Au(001) on WB(112) (α-MoB structure)
functional: ML-r2SCAN+rVV10
remark: this method failed a lab check
ideal work of separation (W_sep): 2.72 J/m^2